ML estimates for possibly hypothetical materials (not simulated directly):

With ML-r²SCAN+rVV10, we obtain for Pd4(SO4)Te [P-1] a formation energy of -0.70 eV per atom.
With ML-r²SCAN with HSE06 band edges, we obtain for F on O's site in Ba4CaO5 [I4/m] (remark: further charges may be stable) a transition level above valence band (+1/0) of 3.47 eV.
Calculations on KCr5Te8 [C2/m] with ML-r²SCAN+rVV10 yield an estimated band gap of 0.00 eV.
With ML-r²SCAN with HSE06 band edges, we obtain for Ge (001) with a Ta2B overlayer (remark: this method failed a lab check) an electron barrier of 0.51 eV.
With ML-r2SCAN, we obtain for a single Cu ↔ Sn site swap in SrMg4Cu2Ag10Sn4 [Amm2] (charge: 0) an energy to exchange two nearby atoms of 0.43 eV.
With ML-r2SCAN, we obtain for the Sc2TlSn (111) surface [Fm-3m] a work function of 3.87 eV.
Calculations on LiSrAs [P63/mmc] with ML-r2SCAN yield an electronic permittivity of 7.53.
With ML-r²SCAN+rVV10 with HSE06 band edges, we obtain for Cl_Se in hafnium triselenide [P-1] (remark: further charges may be stable) a transition level above valence band (+1/0) of 0.93 eV.